Estimated by a model fitted to DFT

ZrSi2 (010) on a Co2B (211) substrate was studied in ML-r2SCAN+rVV10, where its W_sep equals 4.53 J/m^2.
Within ML-r2SCAN+rVV10, F-43m ScPtSb(100) on I4/mmm Ca4P2O(001) is found to have a W_sep of 1.58 J/m^2.
Within ML-r2SCAN+rVV10, ErSb (100) on an Ir (111) substrate is found to have a W_sep of 2.86 J/m^2.
Within ML-r2SCAN+rVV10, SrHg (100) on a Ba3As2O8 (01-12) substrate (remark: this method failed a lab check: work of separation) is found to have a W_sep of 0.86 J/m^2.
Within ML-r2SCAN+rVV10, TiGa3 (001) on a CuInS2 (110) substrate (remark: this method failed a lab check: work of separation) is found to have a W_sep of 1.67 J/m^2.
Within ML-r2SCAN+rVV10, P6/mmm VB2(10-12) on P63/mmc Zr2InN(0001) is found to have a W_sep of 4.41 J/m^2.
Re (0001) on a SrPd2 (111) substrate was studied in ML-r2SCAN+rVV10, where its W_sep equals 2.64 J/m^2.
Within ML-r2SCAN+rVV10, Ta4AlC3 (0001) on a K (111) substrate is found to have a W_sep of 1.01 J/m^2.
Within ML-r2SCAN+rVV10, I41/amd Sn(100) on I-4 Zr3Te(110) is found to have a W_sep of 3.02 J/m^2.
Nb21S8 (110) on a LuPd (110) substrate was studied in ML-r2SCAN+rVV10, where its W_sep equals 2.91 J/m^2.
Fm-3m TiN(100) on Cmcm V2B3(010) was studied in ML-r2SCAN+rVV10, where its W_sep equals 5.82 J/m^2.
Within ML-r2SCAN+rVV10, P-6m2 MoC(10-10) on Pm-3m NbRh3(111) is found to have a W_sep of 5.27 J/m^2.
Within ML-r2SCAN+rVV10, Nb (110) on a Pd (111) substrate is found to have a W_sep of 5.05 J/m^2.
Within ML-r2SCAN+rVV10, a film of Cu (111) on La2SiO5 (−101) (remark: this method failed a lab check: a work of adhesion's change between two substrates) is found to have a W_sep of 0.88 J/m^2.
Pm-3m LaPb3(100) on Pm-3m YZn(110) was studied in ML-r2SCAN+rVV10, where its W_sep equals 1.91 J/m^2.
Within ML-r2SCAN+rVV10, Nb2B3 (111) on a CaI2 (0001) substrate (remark: this method failed a lab check: work of separation) is found to have a W_sep of 0.38 J/m^2.
a film of Cu (001) on La2SiO5 (100) was studied in ML-r2SCAN+rVV10 (remark: this method failed a lab check: a work of adhesion's change between two substrates), where its W_sep equals 1.09 J/m^2.
I-42d ZnGeP2(100) on R-3m KPrO2(10-14) was studied in ML-r2SCAN+rVV10, where its W_sep equals 0.77 J/m^2.
Within ML-r2SCAN+rVV10, LiAlSi (110) on a CaCl2 (010) substrate is found to have a W_sep of 0.92 J/m^2.
Within ML-r2SCAN+rVV10, SrO2 (001) on an AlAs (100) substrate is found to have a W_sep of 1.37 J/m^2.
Pnnm CrB4(100) on Fd-3m SrPd2(100) was studied in ML-r2SCAN+rVV10, where its W_sep equals 3.37 J/m^2.
Within ML-r2SCAN+rVV10, ScSb (100) on a PbSe (110) substrate (remark: this method failed a lab check: work of separation) is found to have a W_sep of 0.86 J/m^2.
a film of Cu (001) on HfGeO4 (112) was studied in ML-r2SCAN+rVV10 (remark: this method failed a lab check: a work of adhesion's change between two substrates), where its W_sep equals 1.73 J/m^2.
Within ML-r2SCAN+rVV10, Tm (10-11) on a TmIn3 (110) substrate is found to have a W_sep of 2.47 J/m^2.
Within ML-r2SCAN+rVV10, a film of Be (0001) on Ta-terminated tungsten carbide-type TaN (10−12) (remark: this method has passed no lab check, and failed one on pairs that react) is found to have a W_sep of 3.4 J/m^2.
a film of Ni (111) on MoB2 (10−14) was studied in ML-r2SCAN+rVV10 (remark: this method has passed no lab check, and failed one on pairs that react), where its W_sep equals 3.92 J/m^2.
Within ML-r2SCAN+rVV10, Fd-3m LuRh2(110) on Pm-3m RuAl(111) is found to have a W_sep of 4.63 J/m^2.
Within ML-r2SCAN+rVV10, KSmS2 (10-14) on a cubic HfO2 (110) substrate is found to have a W_sep of 0.88 J/m^2.
a film of Sc (0001) on Al-terminated AlB2 (0001) was studied in ML-r2SCAN+rVV10 (remark: this method has passed no lab check, and failed one on pairs that react), where its W_sep equals 3.15 J/m^2.
Fe (110) on a hexagonal Si3N4 (0001) substrate was studied in ML-r2SCAN+rVV10 (remark: this method failed a lab check: work of separation), where its W_sep equals 3.21 J/m^2.
Ta2B (101) on a PdGe (011) substrate was studied in ML-r2SCAN+rVV10, where its W_sep equals 3.66 J/m^2.
PdTe2 (0001) on a RbDyS2 (0001) substrate was studied in ML-r2SCAN+rVV10 (remark: this method failed a lab check: work of separation), where its W_sep equals 0.34 J/m^2.